# ML estimates

ML-r²SCAN run on orthorhombic Sr2VIrSn4 (No. 38) finished: elastic constant (C11) = 100 GPa
ML-r²SCAN run on orthorhombic GaTa2V2Te8 (No. 44) finished: elastic constant (C11) = 92 GPa
ML-r²SCAN+rVV10 run on monoclinic Y4BiSnTe2 (No. 10) finished: elastic constant (C11) = 110 GPa
ML-r²SCAN run on hexagonal Mg8Ti7NiAg8 (No. 173) finished: elastic constant (C11) = 136 GPa
ML-r²SCAN+U run on tetragonal Ca2CuScO3Se (No. 129) finished: elastic constant (C11) = 191 GPa
ML-r²SCAN run on orthorhombic Mg3TaIr4 (No. 47) finished: elastic constant (C11) = 307 GPa
ML-r²SCAN run on Al6SiP2Se3 (C2/m) finished: elastic constant (C11) = 118 GPa
ML-r²SCAN run on tetragonal RbMg2Ta3O10 (No. 123) finished: elastic constant (C11) = 271 GPa